Surrogate-model predictions for materials that may not exist

Cs<sub>5</sub>K<sub>2</sub>Ag<sub>8</sub>V<sub>5</sub>O<sub>20</sub> (space group C2)
functional: ML-r²SCAN+rVV10
average electron effective mass: 1.82 m0

TiAl (101) [P4/mmm] on AlGaN<sub>2</sub> (010) [Pmc2<sub>1</sub>] [wurtzite (10-10)]
functional: ML-r²SCAN+rVV10 with HSE06 band edges
remark: this method failed a lab check
electron barrier height: 1.82 eV

Sr2ScGaSe5 (space group Cmc21)
functional: ML-r²SCAN+rVV10
remark: without LO-TO splitting
highest Γ-point phonon frequency: 314 cm^-1

Ag4HgGe2S7 (space group Cc), Li on Hg's site
functional: ML-HSE06
remark: further charges may be stable
(0/-) defect level above the top of the valence band: 0.06 eV

Ba<sub>2</sub>Si<sub>4</sub>Ni<sub>9</sub>Au<sub>9</sub> (space group Imm2), (110) facet
functional: ML-r2SCAN
r²SCAN adsorption energy of O: -0.43 eV

Rb<sub>2</sub>ZnSe<sub>2</sub> (space group Ibam), (010) facet
functional: ML-r2SCAN
ionization energy: 3.69 eV

B<sub>7</sub>AlP<sub>8</sub> (space group F-43m), Ge<sub>Al</sub> center
functional: ML-HSE06
remark: further charges may be stable
(+/0) defect level above the top of the valence band: 1.73 eV

non-crystalline AlSiMgTaO<sub>x</sub> (Al:Si:Mg:Ta = 43:23:21:13)
functional: an ML model of a learned potential
volumetric mass density: 3.60 g cm⁻³

Ba<sub>3</sub>Ca<sub>4</sub>Hg<sub>3</sub>Te<sub>10</sub> (space group R3), (01-15) facet, from the bulk band edges
functional: ML-HSE06
ionization energy: 5.12 eV

In<sub>0.0625</sub>Al<sub>0.9375</sub>As<sub>0.75</sub>Sb<sub>0.25</sub>/Cd<sub>0.3125</sub>Zn<sub>0.6875</sub>Se on a (001) InP substrate
functional: ML-HSE06 with spin–orbit coupling
remark: this method failed a lab check
conduction band offset ΔE<sub>c</sub> (positive if lower in In<sub>0.0625</sub>Al<sub>0.9375</sub>As<sub>0.75</sub>Sb<sub>0.25</sub>): -0.56 eV

Ge13Si18P (space group R-3m), (01-18) surface
functional: an ML model of the study of adsorption in HSE06+D4 (starting from r²SCAN's structures)
ΔE_H* (HSE06+D4): -0.88 eV

W3Te2Se4 (space group Cmcm)
functional: ML-GW (G₀W₀@r²SCAN)
predicted bandgap: 1.27 eV